These calculated values have been blurred a little, so none is exact

Compound, Symmetry, System, Method, Remark, Result
monoclinic HfO2, P21/c, Sr on Hf's site next to a vacancy of O, approximate HSE06, -, "binding energy E_b ((Sr_Hf–V_O)^{-} formed from Sr_Hf^{2-} + V_O^{+}, energy cost of separating the pair) 1.2 eV"
zinc-blende GaAs, F-43m, O on As's site next to a vacancy of Ga, approximate HSE06, v_Ga can rearrange into a lower defect, "binding energy E_b (neutral defects, energy cost of separating the pair) 2.6 eV"
wurtzite GaN, -, Mn_Ga-H_i associate, approximate HSE06, -, "binding energy E_b (neutral defects, energy cost of separating the pair) 3.4 eV"
diamond cubic Si, Fd-3m, S_Si-N_i associate, approximate HSE06, -, "binding energy E_b (Fermi energy at the conduction band edge, energy cost of separating the pair) 1.35 eV"
HfSiO4, I41/amd, F on O's site next to a vacancy of Si, approximate HSE06, F_O–v_Si can rearrange into a lower defect; v_Si(-4) may not be converged; v_Si can rearrange into a lower defect, "binding energy E_b ((F_O–V_Si)^{3-} formed from F_O^{+} + V_Si^{4-}, energy cost of separating the pair) 3.55 eV"
β-Ga2O3, -, Be_Ga-Mg_Ga associate, approximate HSE06, the host may rearrange around Be_Ga–Mg_Ga(+1), "binding energy E_b ((Be_Ga–Mg_Ga)^{+} formed from Be_Ga^{+} + Mg_Ga^{0}, energy cost of separating the pair) 0.68 eV"
4H-SiC, P63mc, Ge_Si-Ti_Si associate, approximate HSE06, -, "binding energy E_b ((Ge_Si–Ti_Si)^{0} formed from Ge_Si^{0} + Ti_Si^{0}, energy cost of separating the pair) 0.12 eV"
hexagonal La2O3, P-3m1, Hf on La's site next to a vacancy of La, approximate HSE06, a level of Hf_La(0) may be missing, "binding energy E_b ((Hf_La–V_La)^{3-} formed from Hf_La^{0} + V_La^{3-}, energy cost of separating the pair) 0.45 eV"